Estimated by a model fitted to DFT

compound  symmetry  system  theory  pair binding energy (E<sub>F</sub> at the VBM, positive means attraction) [eV]
2H-MoS<sub>2</sub>  P6<sub>3</sub>/mmc  nitrogen–rhenium complex (N<sub>i</sub>–Re<sub>Mo</sub>)  surrogate hybrid DFT (HSE06)  -0.27